A fitted model's guesses for known or invented materials (not first-principles results):

## hexagonal V₂AlC(0001) deposited on orthorhombic Sr₃P₄(110)
ML-r2SCAN+rVV10 with HSE06 band edges results
remark: this method failed a lab check
n-SBH: 0.61 eV

## TaN(10-10) (P-6m2) deposited on cubic BAs(110)
ML-r2SCAN+rVV10 with HSE06 band edges results
remark: this method failed a lab check
n-SBH: 1.15 eV